Surrogate-model predictions

{"formula": "P42/mnm IrO2(110) on Pbam Ca2SnO4(101)", "xc": "ML-predicted r2SCAN+rVV10", "remark": "this method failed a lab check: work of separation", "ideal work of separation (W_sep) [J/m²]": 1.5}
{"formula": "P-1 HfZrO4(001) [baddeleyite (001)] on Pca21 ZrO2(100)", "xc": "ML-predicted r2SCAN+rVV10", "ideal work of separation (W_sep) [J/m²]": 3.5}
{"formula": "P63/mmc Ti3SiC2(0001) on I-42m Cu2CdSiTe4(103)", "xc": "ML-predicted r2SCAN+rVV10", "remark": "this method failed a lab check: work of separation", "ideal work of separation (W_sep) [J/m²]": 3.1}
{"formula": "Fddd TiGe2(001) on Pnma BaH2(100)", "xc": "ML-predicted r2SCAN+rVV10", "remark": "this method failed a lab check: work of separation", "ideal work of separation (W_sep) [J/m²]": 1.5}
{"formula": "V₈N(100) grown on VB₂(101̄2)", "xc": "ML-predicted r2SCAN+rVV10", "ideal work of separation (W_sep) [J/m²]": 5.4}
{"formula": "Cmc21 BaMgF4(010) on I4mm BaSrTi2O6(100) [perovskite (110)]", "xc": "ML-predicted r2SCAN+rVV10", "ideal work of separation (W_sep) [J/m²]": 0.8}
{"formula": "NbSi₂(0001) grown on Nb₂O₅(100)", "xc": "ML-predicted r2SCAN+rVV10", "remark": "this method failed a lab check: work of separation", "ideal work of separation (W_sep) [J/m²]": 1.7}
{"formula": "PdGa(100) grown on Ti₅Si₄(001)", "xc": "ML-predicted r2SCAN+rVV10", "ideal work of separation (W_sep) [J/m²]": 3.1}
{"formula": "WP₂(021) grown on AlGaN₂(010) [wurtzite (10-10)]", "xc": "ML-predicted r2SCAN+rVV10", "remark": "this method failed a lab check: work of separation", "ideal work of separation (W_sep) [J/m²]": 1.8}
{"formula": "GaAsO₄(011̄2) grown on SiO₂(100) [P4₁2₁2]", "xc": "ML-predicted r2SCAN+rVV10", "ideal work of separation (W_sep) [J/m²]": 2.6}
{"formula": "Ru₇B₃(0001) grown on MgCl₂(0001)", "xc": "ML-predicted r2SCAN+rVV10", "remark": "this method failed a lab check: work of separation", "ideal work of separation (W_sep) [J/m²]": 0.6}
{"formula": "cubic TaN(100) grown on PbSe(100)", "xc": "ML-predicted r2SCAN+rVV10", "remark": "this method failed a lab check: work of separation", "ideal work of separation (W_sep) [J/m²]": 1.5}
{"formula": "P63/mmc Lu(0001) on R-3m Ba2PCl(10-14)", "xc": "ML-predicted r2SCAN+rVV10", "remark": "this method failed a lab check: work of separation", "ideal work of separation (W_sep) [J/m²]": 1.1}
{"formula": "Fm-3m ThP(100) on P63/mmc MnBi(10-10)", "xc": "ML-predicted r2SCAN+rVV10", "ideal work of separation (W_sep) [J/m²]": 1}
{"formula": "TaRu(110) grown on rock-salt NbN(100)", "xc": "ML-predicted r2SCAN+rVV10", "ideal work of separation (W_sep) [J/m²]": 3.4}
{"formula": "Fm-3m ZrB12(100) on Pm-3m ZrRu(100)", "xc": "ML-predicted r2SCAN+rVV10", "ideal work of separation (W_sep) [J/m²]": 4.3}
{"formula": "Fm-3m HfC(100) on I-42m Cu2ZnGeS4(001)", "xc": "ML-predicted r2SCAN+rVV10", "remark": "this method failed a lab check: work of separation", "ideal work of separation (W_sep) [J/m²]": 1.2}
{"formula": "VNi₃(101) grown on Ru(101̄1)", "xc": "ML-predicted r2SCAN+rVV10", "ideal work of separation (W_sep) [J/m²]": 5.8}
{"formula": "Pm-3m Pd3Sn(110) on R-3m CuAlO2(01-12)", "xc": "ML-predicted r2SCAN+rVV10", "remark": "this method failed a lab check: work of separation", "ideal work of separation (W_sep) [J/m²]": 1.3}
{"formula": "V(110) on Ga2O3(100) (β-gallia structure)", "xc": "ML-predicted r2SCAN+rVV10", "remark": "this method failed a lab check: a work of adhesion's change between two substrates", "separation work [J/m²]": 2.5}
{"formula": "Ru₅Si₃(010) grown on MoP(101̄1)", "xc": "ML-predicted r2SCAN+rVV10", "ideal work of separation (W_sep) [J/m²]": 3.6}
{"formula": "Ta₂B(001) grown on CdSnP₂(100)", "xc": "ML-predicted r2SCAN+rVV10", "remark": "this method failed a lab check: work of separation", "ideal work of separation (W_sep) [J/m²]": 3.1}
{"formula": "TiW(111) [bcc (111)] grown on Ag₂ZnSiS₄(010)", "xc": "ML-predicted r2SCAN+rVV10", "remark": "this method failed a lab check: work of separation", "ideal work of separation (W_sep) [J/m²]": 2.3}
{"formula": "P63/mmc WB2(0001) on R-3m Ca2Pt3O8(0001)", "xc": "ML-predicted r2SCAN+rVV10", "remark": "this method failed a lab check: work of separation", "ideal work of separation (W_sep) [J/m²]": 4}